Estimated by a model fitted to DFT

Within ML-predicted r²SCAN+rVV10, a P4_2/mnm TiO2(110)/P4_2/mnm ZnF2(100) stack is found to have a work per unit area to separate the interface into two free surfaces of 0.99 J/m^2.

Within ML-predicted r²SCAN+rVV10, a Fm-3m SnF3(100)/Cmce Ba2PdF6(100) stack is found to have a work per unit area to separate the interface into two free surfaces of 1.06 J/m^2.

Within ML-predicted r²SCAN+rVV10, an I4_1/amd CaCrO4(100)/R-3m CdCN2(11-20) stack is found to have a work per unit area to separate the interface into two free surfaces of 0.52 J/m^2.

a Pm-3m VRh3(110)/P4/mmm CuAu(110) stack was studied in ML-predicted r²SCAN+rVV10, where its work per unit area to separate the interface into two free surfaces equals 3.66 J/m^2.

Within ML-predicted r²SCAN+rVV10, a P4/mcc NbTe4(111)/P-3m1 CaMg2Sb2(0001) stack (remark: this method failed a lab check: work of separation) is found to have a work per unit area to separate the interface into two free surfaces of 0.68 J/m^2.

Within ML-predicted r²SCAN+rVV10, a P6_3mc CdSe(0001)B/R-3m Bi2Te2S(0001) stack is found to have a work per unit area to separate the interface into two free surfaces of 0.41 J/m^2.

I-42m V3S(110) on Pm-3m Sr3BiN(110) was studied in ML-predicted r²SCAN+rVV10 (remark: this method failed a lab check: work of separation), where its work per unit area to separate the interface into two free surfaces equals 1.22 J/m^2.

a Fm-3m Pd(111)/P6_3/mmc Cr2AlC(0001) stack was studied in ML-predicted r²SCAN+rVV10, where its work per unit area to separate the interface into two free surfaces equals 6.05 J/m^2.